Estimates, from a fitted model

For each compound: ML-estimated modulus of rigidity [GPa]; ML-estimated volume per atom [Å³]
Ti3Si0.3Ge0.7C2 | 130, 12.18
Rh0.75Pd0.25 | 120, 13.97
YNi2C2 | 72, 11.77
LiLaSi2 | 47, 20.5
Yb2Se2O7 | 42, 13.60
Tm2Te3 | 24, 32.7
Ge2P2Se | 26, 22.4
Ta4C3N | 210, 10.85
Os2MnSb | 100, 15.12
Al2O7SrY2 | 110, 11.27
Gd2Fe3Si3O12 | 57, 11.56
Mg3Sb0.8955Cu0.0995Bi0.995Te0.01 | 16, 26.2
Be0.2Co0.8 | 75, 10.41
CeNi4In | 51, 14.92
ZrTaZn8S2 | 49, 16.13
TlBaF3 | 14, 20.8